Approximate values from a learned model for known or invented materials

CaMg2N2(0001) (P-3m1) covered by BaTiO3(11-20) (R3m); ML-r2SCAN+rVV10 with HSE06 band edges; barrier height for holes going from BaTiO3 to CaMg2N2: -3.1 eV
HfO2(010) (Pbca) covered by Ge2Sb2Te5(0001) (P-3m1); ML-r2SCAN+rVV10 with HSE06 band edges; barrier height for holes going from Ge2Sb2Te5 to HfO2: 3.5 eV
Fm-3m LiI(100) on P21/m HfSe3(001); ML-r2SCAN+rVV10 with HSE06 band edges; barrier height for holes going from LiI to HfSe3: -0.4 eV
Ca2Si(100) (Pnma) covered by SiO2(10-10) (P3_221); ML-r2SCAN+rVV10 with HSE06 band edges; barrier height for holes going from SiO2 to Ca2Si: -5.0 eV
ScCl3(0001) (R-3) covered by Ba2NF(0001) (R-3m); ML-r2SCAN+rVV10 with HSE06 band edges; barrier height for holes going from Ba2NF to ScCl3: 4.1 eV
SrTiO3(110) (Pm-3m) covered by MgMoN2(0001) (P6_3/mmc); ML-r2SCAN+rVV10 with HSE06 band edges; barrier height for holes going from MgMoN2 to SrTiO3: 3.5 eV
P42/nmc ZrO2(101) on F-43m SiC(110); ML-r2SCAN+rVV10 with HSE06 band edges; barrier height for holes going from ZrO2 to SiC: -2.4 eV
AgIn5Se8(001) (P-42m) covered by CsPbF3(100) (Pm-3m); ML-r2SCAN+rVV10 with HSE06 band edges; barrier height for holes going from CsPbF3 to AgIn5Se8: 0.9 eV
CaMoO4(101) (I4_1/a) covered by Al2O3(100) (C2/m), fit 2; ML-r2SCAN+rVV10 with HSE06 band edges; barrier height for holes going from Al2O3 to CaMoO4: 0.1 eV
InN(11-20) (P6_3mc) covered by BP(110) (F-43m); ML-r2SCAN+rVV10 with HSE06 band edges; barrier height for holes going from BP to InN: 0.8 eV
YSF(0001) (P6_3/mmc) covered by CaF2(110) (Fm-3m); ML-r2SCAN+rVV10 with HSE06 band edges; barrier height for holes going from CaF2 to YSF: -3.5 eV
Ca4As2O(001) (I4/mmm) covered by ZnO(11-20) (P6_3mc); ML-r2SCAN+rVV10 with HSE06 band edges; barrier height for holes going from ZnO to Ca4As2O: -2.2 eV
LaInO3(100) (Pnma) covered by ZnCN2(110) (I-42d); ML-r2SCAN+rVV10 with HSE06 band edges; barrier height for holes going from ZnCN2 to LaInO3: 0.5 eV
P4/ncc Sr3SiO5(110) on R-3c Al2O3(01-12); ML-r2SCAN+rVV10 with HSE06 band edges; barrier height for holes going from Sr3SiO5 to Al2O3: 1.6 eV
CdSe(10-10) (P6_3mc) covered by Cs2O(0001) (R-3m); ML-r2SCAN+rVV10 with HSE06 band edges; barrier height for holes going from Cs2O to CdSe: 1.5 eV
Pa-3 ZnSe2(100) on P42/nmc HfO2(001); ML-r2SCAN+rVV10 with HSE06 band edges; barrier height for holes going from ZnSe2 to HfO2: 3.4 eV
KErS2(10-14) (R-3m) covered by ZnF2(101) (P4_2/mnm); ML-r2SCAN+rVV10 with HSE06 band edges (remark: 4f levels left out); barrier height for holes going from ZnF2 to KErS2: -3.5 eV
I4/mmm Ba4Sb2O(101) on P212121 As2O5(110); ML-r2SCAN+rVV10 with HSE06 band edges; barrier height for holes going from Ba4Sb2O to As2O5: 3.4 eV
Ba2MgWO6(110) (Fm-3m) covered by KBiS2(11-20) (R-3m); ML-r2SCAN+rVV10 with HSE06 band edges; barrier height for holes going from KBiS2 to Ba2MgWO6: 1.7 eV
PbTe(100) (Fm-3m) covered by ZnTe(110) (F-43m), fit 2; ML-r2SCAN+rVV10 with HSE06 band edges; barrier height for holes going from ZnTe to PbTe: -0.2 eV
AlN(10-10) (P6_3mc) covered by ZrO2(110) (Fm-3m); ML-r2SCAN+rVV10 with HSE06 band edges; barrier height for holes going from ZrO2 to AlN: -1.3 eV
P-4m2 AlInP2(100) [zincblende (110)] on Fm-3m CaF2(111); ML-r2SCAN+rVV10 with HSE06 band edges; barrier height for holes going from AlInP2 to CaF2: 5.6 eV
Ho2O2S(0001) (P-3m1) covered by Ge(100) (Fd-3m); ML-r2SCAN+rVV10 with HSE06 band edges (remark: 4f levels left out); barrier height for holes going from Ge to Ho2O2S: 2.6 eV
GdAlO3(100) (Pnma) covered by GaN(110) (F-43m); ML-r2SCAN+rVV10 with HSE06 band edges (remark: 4f levels left out); barrier height for holes going from GaN to GdAlO3: 2.0 eV